# Predictions of a model fitted to DFT for real and hypothetical materials (not calculations)

formula & space group & case & method & remark & result \\
\hline
tetragonal K$_{10}$O$_{3}$I$_{4}$ & I4/mmm & - & ML-r²SCAN & - & hole eff. mass 2.21 mₑ \\
Zn$_{0.875}$Mg$_{0.125}$O/Mg$_{0.1875}$Cd$_{0.1875}$Zn$_{0.625}$O heterojunction (substrate: Cd$_{0.25}$Zn$_{0.75}$O(0001)) & - & - & ML-HSE06 with spin–orbit coupling & this method failed a lab check & valence band offset ΔE$_{v}$ (positive if lower in Mg$_{0.1875}$Cd$_{0.1875}$Zn$_{0.625}$O) 0.02 eV \\
Ca2Sn(AsO4)2·2H2O & P-1 & - & ML-r²SCAN+U & without LO-TO splitting & highest phonon wavenumber at q = 0 (without LO–TO splitting) 3549 cm-1 \\
Ti2Ga on SiGe(110) & - & - & ML-r²SCAN with HSE06 band edges & this method failed a lab check & electron injection barrier 0.52 eV \\
tetragonal SrNa$_{8}$Ba$_{3}$H$_{16}$ & P$\bar{4}$ & - & ML-HSE & - & predicted band gap 3.81 eV \\
cubic BiBaTlTeO$_{6}$ & F$\bar{4}$3m & Bi$_{i}$ defect & ML-HSE & further charges may be stable & E(+1/0) - E$_{VBM}$ 2.16 eV \\
C19H16N4O & Cc & - & ML-r²SCAN & - & optical dielectric constant 3.06 \\
Pb(111) on a rock salt-structured VN(110) substrate & - & - & ML-r²SCAN+rVV10 & this method failed a lab check & work of separation W$_{sep}$ 1.53 J/m² \\
amorphous Hf$_{27}$Sc$_{11.8}$Al$_{3.4}$O$_{19.6}$N$_{38.1}$ & - & - & ML-r²SCAN & a learned potential made the glass & dielectric constant κ (static) 24.2 \\
Ag2GaInO4 & P-3m1 & In and Ga on each other's sites, charge: 0 & ML-r²SCAN & - & formation energy of a pair of neighbouring anti-site defects -0.15 eV \\
amorphous Si$_{23.8}$Sr$_{10.1}$Al$_{3.4}$O$_{62.8}$ & - & - & ML-r²SCAN+rVV10 & a learned potential made the glass & energy of formation from the elements -3.13 eV/atom \\
rhombohedral CeRa$_{6}$O$_{8}$ & R$\bar{3}$ & - & ML-HSE & - & optical dielectric constant 3.82 \\